Machine-learning estimates, not calculations

Formula; Symmetry; System; Theory; Result
wurtzite AlN; P63mc; Li on Al's site next to a vacancy of Al; ML-HSE06 hybrid DFT; binding energy (positive if they attract) (Fermi level at the valence band's top) 0.86 eV
CuAu-I ordered InGaAs₂; -; complex formed by tungsten on the gallium site and an interstitial potassium atom (W_Ga–Kᵢ), ordered alloy; estimated HSE06 hybrid DFT; binding energy (positive if they attract) (W_Ga(+1) + K_i(+1) → W_Ga–K_i(+2)) -0.2 eV
α-Al₂O₃; -; complex formed by calcium on the aluminum site and rhenium on the aluminum site (Ca_Al–Re_Al); estimated HSE06 hybrid DFT; binding energy (positive if they attract) (Ca_Al(-1) + Re_Al(+3) → Ca_Al–Re_Al(+2)) 1.48 eV
α-GaN; -; complex formed by hafnium on the gallium site and tin on the gallium site (Hf_Ga–Sn_Ga); surrogate HSE06 hybrid DFT; binding energy (positive if they attract) (Hf_Ga(+1) + Sn_Ga(+1) → Hf_Ga–Sn_Ga(+2)) -0.45 eV
monoclinic Ga₂O₃; -; complex formed by iron on the gallium site and sodium on the gallium site (Fe_Ga–Na_Ga); ML-HSE06 hybrid DFT; binding energy (positive if they attract) (between neutral defects) 0.47 eV
3C-SiC; -; complex formed by ruthenium on the silicon site and an interstitial nitrogen atom (Ru_Si–Nᵢ); surrogate HSE06 hybrid DFT; binding energy (positive if they attract) (Ru_Si(+1) + N_i(+1) → Ru_Si–N_i(+2)) 0.66 eV
MgO; Fm-3m; C on Mg's site next to La on Mg's site; ML-predicted HSE06 hybrid DFT; binding energy (positive if they attract) (C_Mg(-2) + La_Mg(+1) → C_Mg–La_Mg(-1)) 1.72 eV
2H-MoS₂; -; complex formed by chlorine on the sulfur site and iodine on the sulfur site (Cl_S–I_S); ML-estimated HSE06 hybrid DFT; binding energy (positive if they attract) (Cl_S(0) + I_S(+1) → Cl_S–I_S(+1)) 0.01 eV
m-ZrO₂; -; complex formed by niobium on the zirconium site and an interstitial vanadium atom; surrogate HSE06 hybrid DFT; binding energy (positive if they attract) (Nb_Zr(+1) + vanadium_i(+2) → Nb_Zr–vanadium_i(+3)) -0.25 eV
HfZrO₄; No. 7; complex formed by gallium on the hafnium site and lithium on the zirconium site (Ga_Hf–Li_Zr), ordered alloy; ML-predicted HSE06 hybrid DFT; binding energy (positive if they attract) (Fermi level at mid-gap) -0.18 eV
monoclinic HfO₂; No. 14; complex formed by tellurium on the oxygen site and yttrium on the hafnium site (Te_O–Y_Hf); estimated HSE06 hybrid DFT; binding energy (positive if they attract) (Te_O(-2) + Y_Hf(-1) → Te_O–Y_Hf(-3)) 0.16 eV
diamond (C); -; complex formed by a substitutional potassium atom and the carbon self-interstitial (K_C–Cᵢ); surrogate HSE06 hybrid DFT; binding energy (positive if they attract) (K_C(+1) + C_i(+1) → K_C–C_i(+2)) 5.37 eV
rhombohedral perovskite LaAlO₃; -; complex formed by gallium on the aluminum site and germanium on the lanthanum site (Ga_Al–Ge_La); surrogate HSE06 hybrid DFT; binding energy (positive if they attract) (Ga_Al(0) + Ge_La(-3) → Ga_Al–Ge_La(-3)) 0.08 eV